Output of a DFT surrogate for known or invented materials.

Y2Au2Ga3 (#12) | ML-r2SCAN | energy of formation: -0.73 eV/atom
K3Rb3Te2O8F2 (#2) | ML-r2SCAN | predicted band gap: 3.40 eV
Rb3AsSe2S2 (#160) | ML-r2SCAN+rVV10 | energy of formation: -1.00 eV/atom
PbCdS2 (#166) | ML-r2SCAN | electronic permittivity by r2SCAN: 10.3
Ca in Rh at 400 K | ML-r2SCAN | free energy of segregation to grain boundaries: -1.28 eV
Co with Ti in solid solution (600 K) | ML-r2SCAN | free energy of segregation to grain boundaries: -0.36 eV
Na2AgRuN6 (R3) | ML-r2SCAN | shear modulus: 17.9 GPa
Cmcm Zr3AlN(001) on Ima2 Ca2Al2O5(010) | ML-r2SCAN+rVV10 (remark: this method failed a lab check) | work of separation: 2.04 J/m²
MnAgAs12Rh2 (#115) | ML-r2SCAN | shear modulus: 48.0 GPa
Ca5Os4RhO17 (#194) | ML-r2SCAN+rVV10 | energy of formation: -1.99 eV/atom
MnSc3S6 (#146), neutral missing sulfur atom, S-rich | ML-r2SCAN | defect formation energy: 1.19 eV
Rb2Cu2ZrS4 (#12) | ML-DD-r2SCANH with spin-orbit coupling | predicted band gap: 1.14 eV
HfIr3Ga2 (#191) | ML-r2SCAN | plasma frequency: 5.61 eV
amorphous La44Zr36Si10P10 oxide | ML-r2SCAN with HSE06's shift (remark: a learned potential made the glass; this method failed a lab check) | predicted Tauc gap: 5.45 eV
BeF2 (#84) | ML-HSE06 | electronic permittivity: 1.86
GaSb0.375As0.625/GaSb0.875As0.125 grown on In0.0625Ga0.9375As(001) | ML-HSE06+SOC (remark: this method failed a lab check) | electron barrier from the first layer into the second: 0.13 eV